compound  space group  theory  energy separation of the spin-split conduction bands [meV]
C₄H₃NaN₂O  P2₁/c, no. 14  ML-r2SCAN+SOC  0.0